compound & space group & functional & cohesive energy with SOC [eV atom⁻¹] \\
\hline
YbCo4Al8 & Pmm2 & ML-r²SCAN & 4.20 \\
N3Ir4Al8 & No. 187 & ML-r²SCAN & 5.61 \\
BiGeTe2 & No. 15 & ML-r2SCAN+rVV10 & 2.59 \\
ZrNiAl4 & No. 47 & ML-r²SCAN & 4.58 \\
Ti2Ta2In & No. 139 & ML-r²SCAN & 5.47 \\
Mg3NiIr2In3 & No. 189 & ML-r²SCAN & 3.49 \\
Ba3Bi12MoRh4Au3 & No. 216 & ML-r2SCAN+rVV10 & 3.42 \\
Ba3ThTe7 & Imm2 & ML-r2SCAN+rVV10 & 4.16 \\
BaIr2Al5 & No. 71 & ML-r²SCAN & 4.83 \\
SrGaBi2 & No. 15 & ML-r2SCAN+rVV10 & 2.69 \\
YbLuTl2Ge2 & P4mm & ML-r²SCAN & 3.33 \\
Na2MnTi2Se6 & No. 12 & ML-r2SCAN+rVV10 & 4.09 \\